Properties predicted by machine learning for possibly hypothetical materials (not first-principles results):

ML-r²SCAN with HSE06's shift run on a-Ge₀.₁₄Sb₀.₄₇Se₀.₃₉ (remark: a learned potential made the glass; this method failed a lab check) finished: estimated optical band gap (Tauc) = 0.54 eV
ML-r²SCAN with HSE06's shift run on amorphous Si62Sr26Zr12 oxynitride with 23% N (remark: a learned potential made the glass; this method failed a lab check) finished: estimated optical band gap (Tauc) = 4.45 eV
ML-r²SCAN with HSE06's shift run on amorphous Sb11As4Te85 (remark: a learned potential made the glass; this method failed a lab check) finished: estimated optical band gap (Tauc) = 0.48 eV
ML-r²SCAN with HSE06's shift run on a-Ba₀.₈₅La₀.₁₅O₁.₀₇ (remark: a learned potential made the glass; this method failed a lab check) finished: estimated optical band gap (Tauc) = 3.62 eV
ML-r²SCAN with HSE06's shift run on a-La₀.₈₂Al₀.₁₈O₁.₅ (remark: a learned potential made the glass; this method failed a lab check) finished: estimated optical band gap (Tauc) = 5.10 eV
ML-r²SCAN with HSE06's shift run on amorphous silicon yttrium boron aluminum oxynitride (Y/(Si+Y+B+Al) = 0.24, B/(Si+Y+B+Al) = 0.17, Al/(Si+Y+B+Al) = 0.1, N/(N+O) = 0.41) (remark: a learned potential made the glass; this method failed a lab check) finished: estimated optical band gap (Tauc) = 4.76 eV
ML-r²SCAN with HSE06's shift run on amorphous B40P36Si24 oxide (remark: a learned potential made the glass; this method failed a lab check) finished: estimated optical band gap (Tauc) = 7.70 eV
ML-r²SCAN with HSE06's shift run on amorphous silicon boron lanthanum oxynitride (B/(Si+B+La) = 0.34, La/(Si+B+La) = 0.17, N/(N+O) = 0.24) (remark: a learned potential made the glass; this method failed a lab check) finished: estimated optical band gap (Tauc) = 5.30 eV
ML-r²SCAN with HSE06's shift run on amorphous Al66Co34 oxynitride with 5% N (remark: a learned potential made the glass; this method failed a lab check) finished: estimated optical band gap (Tauc) = 4.24 eV
ML-r²SCAN with HSE06's shift run on a-Ga₀.₁₄Ge₀.₀₉As₀.₃₇Se₀.₄ (remark: a learned potential made the glass; this method failed a lab check) finished: estimated optical band gap (Tauc) = 1.20 eV
ML-r²SCAN with HSE06's shift run on a-Hf₀.₂₄Se₀.₇₆ (remark: a learned potential made the glass; this method failed a lab check) finished: estimated optical band gap (Tauc) = 1.84 eV
ML-r²SCAN with HSE06's shift run on amorphous silicon aluminum oxynitride (Al/(Si+Al) = 0.07, N/(N+O) = 0.59) (remark: a learned potential made the glass; this method failed a lab check) finished: estimated optical band gap (Tauc) = 5.03 eV
ML-r²SCAN with HSE06's shift run on amorphous Si46Zr32Al22 oxide (remark: a learned potential made the glass; this method failed a lab check) finished: estimated optical band gap (Tauc) = 5.67 eV
ML-r²SCAN with HSE06's shift run on a-Si₀.₅₅Ta₀.₄₅O₂.₂₂₅ (remark: a learned potential made the glass; this method failed a lab check) finished: estimated optical band gap (Tauc) = 5.14 eV
ML-r²SCAN with HSE06's shift run on amorphous silicon titanium oxynitride (Ti/(Si+Ti) = 0.22, N/(N+O) = 0.19) (remark: a learned potential made the glass; this method failed a lab check) finished: estimated optical band gap (Tauc) = 3.94 eV
ML-r²SCAN with HSE06's shift run on amorphous Fe82Te11Ga7 oxide (remark: a learned potential made the glass; this method failed a lab check) finished: estimated optical band gap (Tauc) = 3.74 eV
ML-r²SCAN with HSE06's shift run on a-Ga₀.₁₂Se₀.₈₈ (remark: a learned potential made the glass; this method failed a lab check) finished: estimated optical band gap (Tauc) = 1.34 eV
ML-r²SCAN with HSE06's shift run on amorphous silicon phosphorus aluminum oxynitride (P/(Si+P+Al) = 0.19, Al/(Si+P+Al) = 0.19, N/(N+O) = 0.48) (remark: a learned potential made the glass; this method failed a lab check) finished: estimated optical band gap (Tauc) = 5.29 eV
ML-r²SCAN with HSE06's shift run on amorphous La76Hf16Cu8 oxide (remark: a learned potential made the glass; this method failed a lab check) finished: estimated optical band gap (Tauc) = 4.47 eV
ML-r²SCAN with HSE06's shift run on a-Ta₀.₈₅Ti₀.₁₃Pb₀.₀₂O₂.₄ (remark: a learned potential made the glass; this method failed a lab check) finished: estimated optical band gap (Tauc) = 4.47 eV
ML-r²SCAN with HSE06's shift run on amorphous Ge14Sb15Se71 (remark: a learned potential made the glass; this method failed a lab check) finished: estimated optical band gap (Tauc) = 1.56 eV
ML-r²SCAN with HSE06's shift run on amorphous Ni53Ti47 oxide (remark: a learned potential made the glass; this method failed a lab check) finished: estimated optical band gap (Tauc) = 3.93 eV
ML-r²SCAN with HSE06's shift run on a-Hf₀.₇₉Zr₀.₁₄Si₀.₀₇O₂ (remark: a learned potential made the glass; this method failed a lab check) finished: estimated optical band gap (Tauc) = 5.41 eV
ML-r²SCAN with HSE06's shift run on a-Si₀.₄₆La₀.₄₅Zr₀.₀₉O₁.₇₇₅ (remark: a learned potential made the glass; this method failed a lab check) finished: estimated optical band gap (Tauc) = 5.94 eV